Rough figures, taken from calculations and perturbed at random.

For Ag in Ti at 750 K, approximate r2SCAN meta-GGA gives the free energy change per solute atom on segregation from the bulk to grain boundaries as -0.3 eV.
Turning to Ge solute in Ir at 600 K, the approximate r2SCAN meta-GGA free energy change per solute atom on segregation from the bulk to grain boundaries amounts to -0.9 eV.
If you need the free energy change per solute atom on segregation from the bulk to grain boundaries for Sc solute in Cu at 850 K, approximate r2SCAN meta-GGA gives about -0.90 eV.
The table lists the approximate r2SCAN meta-GGA free energy change per solute atom on segregation from the bulk to grain boundaries for Cr solute in Ni at 650 K as -0.1 eV.
Modelling Sb in W at 400 K with approximate r2SCAN meta-GGA, one finds that the free energy change per solute atom on segregation from the bulk to grain boundaries is -1.87 eV.
The predicted free energy change per solute atom on segregation from the bulk to grain boundaries for Cu solute in Ni at 600 K, using approximate r2SCAN meta-GGA, is about 0.06 eV.
Here the free energy change per solute atom on segregation from the bulk to grain boundaries for Ir solute in Mo at 550 K is given by approximate r2SCAN meta-GGA as -1.12 eV.
Here the free energy change per solute atom on segregation from the bulk to grain boundaries for Pt solute in Co at 900 K is given by approximate r2SCAN meta-GGA as about -0.4 eV.
Approximate r2SCAN meta-GGA puts the free energy change per solute atom on segregation from the bulk to grain boundaries for Hg in Cu at 650 K at -0.36 eV.
For vanadium in Ta at 900 K, the approximate r2SCAN meta-GGA free energy change per solute atom on segregation from the bulk to grain boundaries is -0.2 eV.
Question: For Te solute in Ir at 450 K, what is the free energy change per solute atom on segregation from the bulk to grain boundaries in approximate r2SCAN meta-GGA? Answer: about -1.47 eV.
